an ML model of a dielectric-dependent hybrid + spin-orbit coupling gives a NaSbO3/KTaO3 heterostructure, coherently strained to (001)-oriented BaTiO3 (remark: this method failed a lab check) a VBO (NaSbO3 − KTaO3) of -0.35 eV.

an ML model of a dielectric-dependent hybrid + spin-orbit coupling gives a LaInO3/SrTi0.5Sn0.5O3 heterostructure, coherently strained to (001)-oriented Ba0.5Pb0.5HfO3 (remark: this method failed a lab check) a VBO (LaInO3 − SrSn0.5Ti0.5O3) of 0.27 eV.